Predictions of a model fitted to DFT for known or invented materials (not simulated directly).

Q: What does an ML model of the study of adsorption in HSE06+D4 (starting from r2SCAN+rVV10's structures) give for the (001) surface plane of triclinic Au3PtGa3TaSc8 [P-1, #2]?
A: The O* adsorption energy ΔE_ads (hybrid DFT, HSE06+D4) is -2.51 eV.